Estimated by a model fitted to DFT

Crystal  Space group  Case  Method  Remark  Result
diamond-cubic germanium  Fd-3m  (Cu_i–K_i) defect complex  ML-estimated HSE06  shallow levels aren't counted  transition level below conduction band (+2/0) 0.07 eV
wurtzite gallium nitride  P63mc  (La_Ga–Be_i) defect complex  estimated HSE06  shallow levels aren't counted  transition level above valence band (+2/+1) 3.18 eV